Learned estimates of DFT results for known or invented materials (not simulated directly):

| crystal | symmetry | case | functional | remark | result |
|---|---|---|---|---|---|
| BiAg4Zn4Sc3La2 | R-3m, #166 | - | ML-r2SCAN | - | shear modulus G 26 GPa |
| melt-quenched amorphous P16Se84 | - | - | ML-r2SCAN+rVV10 | a learned potential made the glass | formation energy relative to the pure elements 0.1 eV per atom |
| zirconium (Zr) | P63/mmc, #194 | isolated La solute atom | ML-r2SCAN | - | enthalpy of solution from the pure element 0.7 eV |
| NbC on β-Ga2O3(-201) | - | - | ML-r2SCAN with HSE06 band edges | this method failed a lab check | n-type Schottky barrier -0.1 eV |